Machine-learning estimates for known or invented materials (not simulated directly).

Formula	Space group	Case	Method	Result
ZrS$_2$ monolayer/Rh(111) interface	-	-	ML-r²SCAN+rVV10	work of adhesion W$_{adh}$ for rigid separation 1.92 J m⁻²
ZrTi$_5$N$_2$	P3m1	(11$\bar{2}$0) surface	ML-DFT-r2SCAN	surface energy 2.22 J m⁻²
MgZnNiSe$_2$S	F$\bar{4}$3m	-	ML-DFT-HSE06	estimated energy band gap 1.97 eV
CrScF6	P-1	-	ML-DFT-HSE06	estimated energy band gap 5.39 eV